Surrogate-model predictions

compound & functional & interface separation energy [J/m^2] \\
\hline
RuAl(110) on top of PdCoO$_2$(0001) & estimated r²SCAN+rVV10 & 5.26 \\
Pt$_3$Ge$_2$(101) on top of LaNi$_2$(100) & estimated r²SCAN+rVV10 & 2.84 \\
Fm-3m Ir(110) on Pnma TiSi(001) & estimated r²SCAN+rVV10 & 4.71 \\
ScNi$_2$(111) on top of TiSi$_2$(001) [Fddd] & estimated r²SCAN+rVV10 & 4.99 \\